Estimated by a model fitted to DFT

ML-predicted r2SCAN run on SiC [F-43m], substitutional Mo on the C sublattice diffusing with a C vacancy in the -1 charge state, 3C finished: energy barrier for diffusion (excluding formation) = 4.6 eV